Crystal; Space group; Method; Hole mass [m_e]
Cs2ZrH6; Ama2; ML-DFT-r2SCAN; 1.97